formula & theory & remark & result \\
\hline
Ge/GaAs0.875Sb0.125 on GaAs(001) & ML-HSE06 + spin-orbit coupling & this method failed a lab check & conduction band offset ΔE$_c$ (positive if lower in Ge) -0.04 eV \\
In0.8125Al0.1875As/GaAs0.6875P0.3125 on GaAs(001) & ML-HSE06 + spin-orbit coupling & this method failed a lab check & conduction band offset ΔE$_c$ (positive if lower in In$_{0.8125}$Al$_{0.1875}$As) 0.49 eV \\
GaAs$_{1-x}$Sb$_x$ (x = 0.3125)/ZnSe$_{1-x}$Te$_x$ (x = 0.0625) heterostructure, (001) orientation, at the in-plane lattice constant of GaAs & ML-HSE06 + spin-orbit coupling & this method failed a lab check & conduction band offset ΔE$_c$ (positive if lower in GaAs$_{0.6875}$Sb$_{0.3125}$) 0.04 eV \\
Zn$_{0.375}$Mg$_{0.625}$S$_{0.9375}$Te$_{0.0625}$/germanium heterostructure, (001) orientation, at the in-plane lattice constant of GaAs & ML-HSE06 + spin-orbit coupling & this method failed a lab check & conduction band offset ΔE$_c$ (positive if lower in Zn$_{0.375}$Mg$_{0.625}$S$_{0.9375}$Te$_{0.0625}$) -0.28 eV \\
Mg$_x$Zn$_{1-x}$O (x = 0.1875)/gallium nitride heterostructure, (10−10) orientation, at the in-plane lattice constant of ZnO & ML-HSE06 + spin-orbit coupling & this method failed a lab check & conduction band offset ΔE$_c$ (positive if lower in Mg$_{0.1875}$Zn$_{0.8125}$O) 0.05 eV \\
In0.5625Al0.4375P/In0.875Ga0.125As0.0625P0.9375 on Zn0.6875Mg0.3125Se(001) & ML-HSE06 + spin-orbit coupling & this method failed a lab check & conduction band offset ΔE$_c$ (positive if lower in In$_{0.5625}$Al$_{0.4375}$P) -0.42 eV \\
In$_{0.625}$Al$_{0.3125}$Ga$_{0.0625}$As$_{0.75}$P$_{0.25}$/Cd$_x$Mg$_{1-x}$S (x = 0.4375) heterostructure, (110) orientation, at the in-plane lattice constant of GaAs & ML-HSE06 + spin-orbit coupling & this method failed a lab check & conduction band offset ΔE$_c$ (positive if lower in In$_{0.625}$Al$_{0.3125}$Ga$_{0.0625}$As$_{0.75}$P$_{0.25}$) 0.02 eV \\
GaAs$_{1-x}$Sb$_x$ (x = 0.625)/Al$_{0.0625}$Ga$_{0.9375}$As$_{0.5}$Sb$_{0.5}$ heterostructure, (001) orientation, at the in-plane lattice constant of GaAs & ML-HSE06 + spin-orbit coupling & this method failed a lab check & conduction band offset ΔE$_c$ (positive if lower in GaAs$_{0.375}$Sb$_{0.625}$) 0.04 eV \\
In$_x$Ga$_{1-x}$As (x = 0.125)/In$_{0.125}$Al$_{0.1875}$Ga$_{0.6875}$As heterostructure, (001) orientation, at the in-plane lattice constant of In$_{0.125}$Ga$_{0.875}$As & ML-HSE06 + spin-orbit coupling & this method failed a lab check & conduction band offset ΔE$_c$ (positive if lower in In$_{0.125}$Ga$_{0.875}$As) 0.18 eV \\
In$_x$Ga$_{1-x}$P (x = 0.5)/Al$_{0.0625}$Ga$_{0.9375}$As$_{0.8125}$P$_{0.1875}$ heterostructure, (110) orientation, at the in-plane lattice constant of GaAs & ML-HSE06 + spin-orbit coupling & this method failed a lab check & conduction band offset ΔE$_c$ (positive if lower in In$_{0.5}$Ga$_{0.5}$P) -0.08 eV \\
Zn$_x$Cd$_{1-x}$Se (x = 0.375)/AlAs$_{1-x}$P$_x$ (x = 0.8125) heterostructure, (001) orientation, at the in-plane lattice constant of GaSb & ML-HSE06 + spin-orbit coupling & this method failed a lab check & conduction band offset ΔE$_c$ (positive if lower in Zn$_{0.375}$Cd$_{0.625}$Se) 0.20 eV \\
In$_{0.25}$Ga$_{0.75}$P$_{0.375}$Sb$_{0.625}$/AlAs$_{1-x}$Sb$_x$ (x = 0.5625) heterostructure, (001) orientation, at the in-plane lattice constant of InAs$_{0.625}$P$_{0.375}$ & ML-HSE06 + spin-orbit coupling & this method failed a lab check & conduction band offset ΔE$_c$ (positive if lower in In$_{0.25}$Ga$_{0.75}$P$_{0.375}$Sb$_{0.625}$) 0.39 eV \\
Zn$_x$Cd$_{1-x}$Te (x = 0.9375)/In$_{0.4375}$Al$_{0.5625}$As$_{0.9375}$Sb$_{0.0625}$ heterostructure, (001) orientation, at the in-plane lattice constant of InP$_{0.625}$Sb$_{0.375}$ & ML-HSE06 + spin-orbit coupling & this method failed a lab check & conduction band offset ΔE$_c$ (positive if lower in Zn$_{0.9375}$Cd$_{0.0625}$Te) -0.85 eV \\
AlAs$_{1-x}$P$_x$ (x = 0.5625)/Si$_{1-x}$Ge$_x$ (x = 0.0625) heterostructure, (001) orientation, at the in-plane lattice constant of Zn$_{0.875}$Cd$_{0.125}$Se & ML-HSE06 + spin-orbit coupling & this method failed a lab check & conduction band offset ΔE$_c$ (positive if lower in AlAs$_{0.4375}$P$_{0.5625}$) -0.34 eV \\
Al$_x$Ga$_{1-x}$As (x = 0.125)/In$_{0.1875}$Al$_{0.8125}$As$_{0.5}$Sb$_{0.5}$ heterostructure, (001) orientation, at the in-plane lattice constant of GaAs & ML-HSE06 + spin-orbit coupling & this method failed a lab check & conduction band offset ΔE$_c$ (positive if lower in Al$_{0.125}$Ga$_{0.875}$As) -0.02 eV \\
Zn$_x$Cd$_{1-x}$Se (x = 0.4375)/In$_x$Ga$_{1-x}$P (x = 0.6875) heterostructure, (001) orientation, at the in-plane lattice constant of GaAs & ML-HSE06 + spin-orbit coupling & this method failed a lab check & conduction band offset ΔE$_c$ (positive if lower in Zn$_{0.4375}$Cd$_{0.5625}$Se) 0.31 eV \\
Al$_{0.625}$Ga$_{0.375}$As$_{0.8125}$P$_{0.1875}$/Al$_{0.125}$Ga$_{0.875}$As$_{0.75}$Sb$_{0.25}$ heterostructure, (001) orientation, at the in-plane lattice constant of GaAs & ML-HSE06 + spin-orbit coupling & this method failed a lab check & conduction band offset ΔE$_c$ (positive if lower in Al$_{0.625}$Ga$_{0.375}$As$_{0.8125}$P$_{0.1875}$) -0.05 eV \\
In0.375Al0.4375Ga0.1875Sb/In0.375Ga0.625As0.3125P0.6875 on Zn0.52Cd0.48Se(110) & ML-HSE06 + spin-orbit coupling & this method failed a lab check & conduction band offset ΔE$_c$ (positive if lower in In$_{0.375}$Al$_{0.4375}$Ga$_{0.1875}$Sb) -0.45 eV \\
AlAs0.8125Sb0.1875/In0.25Al0.75As on ZnTe(001) & ML-HSE06 + spin-orbit coupling & this method failed a lab check & conduction band offset ΔE$_c$ (positive if lower in AlAs$_{0.8125}$Sb$_{0.1875}$) 0.10 eV \\
In$_{0.3125}$Al$_{0.5}$Ga$_{0.1875}$As$_{0.0625}$P$_{0.9375}$/Al$_x$Ga$_{1-x}$As (x = 0.9375) heterostructure, (110) orientation, at the in-plane lattice constant of GaAs$_{0.33}$P$_{0.67}$ & ML-HSE06 + spin-orbit coupling & this method failed a lab check & conduction band offset ΔE$_c$ (positive if lower in In$_{0.3125}$Al$_{0.5}$Ga$_{0.1875}$As$_{0.0625}$P$_{0.9375}$) -0.08 eV \\
Si$_{1-x}$Ge$_x$ (x = 0.21875)/Si$_{1-x}$Ge$_x$ (x = 0.6875) heterostructure, (001) orientation, at the in-plane lattice constant of Si$_{0.75}$Ge$_{0.25}$ & ML-HSE06 + spin-orbit coupling & this method failed a lab check & conduction band offset ΔE$_c$ (positive if lower in Si$_{0.78125}$Ge$_{0.21875}$) 0.23 eV \\
In$_{0.375}$Ga$_{0.625}$As$_{0.875}$Sb$_{0.125}$/Hg$_x$Zn$_{1-x}$Se (x = 0.5625) heterostructure, (001) orientation, at the in-plane lattice constant of MgS$_{0.1875}$Se$_{0.8125}$ & ML-HSE06 + spin-orbit coupling & this method failed a lab check & conduction band offset ΔE$_c$ (positive if lower in In$_{0.375}$Ga$_{0.625}$As$_{0.875}$Sb$_{0.125}$) -0.43 eV \\
GaAs$_{1-x}$Sb$_x$ (x = 0.6875)/In$_{0.625}$Al$_{0.125}$Ga$_{0.25}$As heterostructure, (001) orientation, at the in-plane lattice constant of Al$_{0.8125}$Ga$_{0.1875}$Sb & ML-HSE06 + spin-orbit coupling & this method failed a lab check & conduction band offset ΔE$_c$ (positive if lower in GaAs$_{0.3125}$Sb$_{0.6875}$) -0.34 eV \\
Si0.46875Ge0.53125/GaAs0.5P0.5 on GaP(001) & ML-HSE06 + spin-orbit coupling & this method failed a lab check & conduction band offset ΔE$_c$ (positive if lower in Si$_{0.46875}$Ge$_{0.53125}$) 0.34 eV \\
Ge/Si0.59375Ge0.40625 on Ge(110) & ML-HSE06 + spin-orbit coupling & this method failed a lab check & conduction band offset ΔE$_c$ (positive if lower in Ge) -0.20 eV \\
Zn0.75Mg0.25S/Cd0.375Mg0.625S on InP(001) & ML-HSE06 + spin-orbit coupling & this method failed a lab check & conduction band offset ΔE$_c$ (positive if lower in Zn$_{0.75}$Mg$_{0.25}$S) -0.11 eV \\
GaAs0.4375P0.5625/Si0.03125Ge0.96875 on GaAs(110) & ML-HSE06 + spin-orbit coupling & this method failed a lab check & conduction band offset ΔE$_c$ (positive if lower in GaAs$_{0.4375}$P$_{0.5625}$) -0.22 eV \\
germanium/In$_{0.4375}$Ga$_{0.5625}$As$_{0.3125}$Sb$_{0.6875}$ heterostructure, (001) orientation, at the in-plane lattice constant of AlAs$_{0.25}$Sb$_{0.75}$ & ML-HSE06 + spin-orbit coupling & this method failed a lab check & conduction band offset ΔE$_c$ (positive if lower in Ge) 0.36 eV \\
In$_{0.3125}$Ga$_{0.6875}$As$_{0.75}$Sb$_{0.25}$/aluminum phosphide heterostructure, (001) orientation, at the in-plane lattice constant of GaAs & ML-HSE06 + spin-orbit coupling & this method failed a lab check & conduction band offset ΔE$_c$ (positive if lower in In$_{0.3125}$Ga$_{0.6875}$As$_{0.75}$Sb$_{0.25}$) -0.14 eV \\
AlAs$_{1-x}$Sb$_x$ (x = 0.9375)/InAs$_{1-x}$P$_x$ (x = 0.6875) heterostructure, (001) orientation, at the in-plane lattice constant of InP & ML-HSE06 + spin-orbit coupling & this method failed a lab check & conduction band offset ΔE$_c$ (positive if lower in AlAs$_{0.0625}$Sb$_{0.9375}$) -0.74 eV \\
germanium/cadmium selenide heterostructure, (110) orientation, at the in-plane lattice constant of Ga & ML-HSE06 + spin-orbit coupling & this method failed a lab check & conduction band offset ΔE$_c$ (positive if lower in Ge) -0.46 eV \\
MgS0.5625Se0.3125Te0.125/In0.5Al0.5As0.25P0.75 on GaSb(001) & ML-HSE06 + spin-orbit coupling & this method failed a lab check & conduction band offset ΔE$_c$ (positive if lower in MgS$_{0.5625}$Se$_{0.3125}$Te$_{0.125}$) -0.45 eV \\